Surrogate-model predictions

We ran ML-HSE06 on Na on Hf's site next to Ta on Hf's site in HfO2 [Pca21] (remark: shallow levels aren't counted) and found that its transition level (5−/6−) above E$_{v}$ is 5.74 eV. We ran estimated HSE06 on a defect pair of zirconium-site sodium and zirconium-site silicon in monoclinic zirconia (remark: shallow levels aren't counted) and found that its acceptor level (0/1−) above E$_{v}$ is 0.78 eV. When a defect pair of gallium-site zinc and a carbon interstitial defect in α-gallium nitride is calculated with estimated HSE06 (remark: shallow levels aren't counted), the acceptor level (0/1−) above E$_{v}$ is 2.53 eV. When a defect pair of an iron interstitial defect and a nitrogen interstitial defect in 4H-silicon carbide is calculated with ML-estimated HSE06 (remark: shallow levels aren't counted), the donor level (1+/0) above E$_{v}$ is 1.74 eV. When a defect pair of a substitutional barium atom and the vacancy in silicon-I is calculated with ML-predicted HSE06 (remark: shallow levels aren't counted), the donor level (1+/0) above E$_{v}$ is 0.14 eV.